Estimates from a network trained on simulations for real and hypothetical materials

hexagonal Mg2PtSc3 in No. 194 by ML-DFT-r2SCAN => solar absorptance α_s (opaque) 40.7 %
orthorhombic Sc7Pt2TeSe in No. 44 by ML-DFT-r2SCAN => solar absorptance α_s (opaque) 50.6 %
trigonal La2Zn3GaAg3Pt in No. 164 by ML-DFT-r2SCAN => solar absorptance α_s (opaque) 33.5 %
YbCr2Ga4 in I4/mmm by ML-DFT-r2SCAN => solar absorptance α_s (opaque) 46.6 %
orthorhombic ordered Zr0.5Ti0.5Ag2 in No. 20 by ML-DFT-r2SCAN => solar absorptance α_s (opaque) 43.1 %
orthorhombic Pd6HfCu2 in No. 71 by ML-DFT-r2SCAN => solar absorptance α_s (opaque) 38.8 %
monoclinic CaLa4MgZn4Ge8 in No. 8 by ML-DFT-r2SCAN => solar absorptance α_s (opaque) 46.1 %
cubic Cu4AgY in No. 216 by ML-DFT-r2SCAN => solar absorptance α_s (opaque) 35.6 %
tetragonal MnSbAsPt12W in No. 123 by ML-DFT-r2SCAN => solar absorptance α_s (opaque) 39.6 %
orthorhombic Cr5RhIr6 in No. 71 by ML-DFT-r2SCAN => solar absorptance α_s (opaque) 31.2 %
orthorhombic Ta3MnV2C5 in No. 51 by ML-DFT-r2SCAN => solar absorptance α_s (opaque) 44.8 %
trigonal Y2In7 in No. 164 by ML-DFT-r2SCAN => solar absorptance α_s (opaque) 27.4 %
tetragonal La2CuSb4 in No. 115 by ML-r2SCAN+rVV10 => solar absorptance α_s (opaque) 45.9 %
cubic YPt4Mg in No. 216 by ML-DFT-r2SCAN => solar absorptance α_s (opaque) 39.0 %
tetragonal YZr2Ag2Sn5Ru in No. 129 by ML-DFT-r2SCAN => solar absorptance α_s (opaque) 42.2 %
orthorhombic AgSnTeO4 in No. 74 by ML-DFT-r2SCAN => solar absorptance α_s (opaque) 76.7 %
tetragonal Sn2Pd4GaGe3 in No. 115 by ML-DFT-r2SCAN => solar absorptance α_s (opaque) 30.6 %
tetragonal Si2Al5 in No. 127 by ML-DFT-r2SCAN => solar absorptance α_s (opaque) 15.6 %
tetragonal Sc2TaRu5B2 in No. 127 by ML-DFT-r2SCAN => solar absorptance α_s (opaque) 46.1 %
cubic UIn4Ag in No. 216 by ML-DFT-r2SCAN => solar absorptance α_s (opaque) 31.3 %
Ca7Ta3AlCo6N14 in R-3m by ML-DFT-r2SCAN => solar absorptance α_s (opaque) 65.0 %
MoPt12In3 in P4/mmm by ML-DFT-r2SCAN => solar absorptance α_s (opaque) 35.6 %
tetragonal Ni5Pd2Bi in No. 140 by ML-DFT-r2SCAN => solar absorptance α_s (opaque) 32.8 %
tetragonal Au2ZrGe in No. 139 by ML-DFT-r2SCAN => solar absorptance α_s (opaque) 38.5 %
tetragonal HfBiNiAl5 in No. 107 by ML-DFT-r2SCAN => solar absorptance α_s (opaque) 40.5 %
monoclinic CrTi3Te6 in No. 12 by ML-DFT-r2SCAN => solar absorptance α_s (opaque) 59.6 %
rhombohedral Ba2V6AuBi in No. 148 by ML-DFT-r2SCAN => solar absorptance α_s (opaque) 48.3 %
Nb2Ni3Pt3Rh in P4/nmm by ML-DFT-r2SCAN => solar absorptance α_s (opaque) 36.9 %
Ag8In2Ga3 in P2/m by ML-DFT-r2SCAN => solar absorptance α_s (opaque) 20.4 %
rhombohedral CaAlSn2IrPd3 in No. 166 by ML-DFT-r2SCAN => solar absorptance α_s (opaque) 40.2 %
CoPtSe2 in P4/mmm by ML-DFT-r2SCAN => solar absorptance α_s (opaque) 51.1 %
cubic Y6CoRuIn2 in No. 225 by ML-DFT-r2SCAN => solar absorptance α_s (opaque) 47.0 %